Estimates for ideal, clean interfaces

hexagonal InGaO₃ (101̄2)/chalcopyrite silver aluminum telluride (101) interface; ML-estimated r2SCAN+rVV10; work of separation 1.2 J/m²
trigonal samarium oxysulfide (0001)/tetragonal thallium indium ditelluride (110) interface; ML-estimated r2SCAN+rVV10; work of separation 0.4 J/m²
rhombohedral RbDyS₂ (0001)/trigonal aluminum phosphate (0001) interface; ML-estimated r2SCAN+rVV10; work of separation 0.6 J/m²
Im-3m Nb(110) on Pnma CaH2(100); ML-estimated r2SCAN+rVV10 (remark: this method failed a lab check: work of separation); work of separation 1.8 J/m²